ML estimates.

We ran ML-HSE06 on Ca6Y9Cu3Ge15Rh2 in C2/m and found that its predicted energy gap is 0.00 eV. We ran ML-HSE06 on MgBeNF in R-3m and found that its predicted energy gap is 4.72 eV.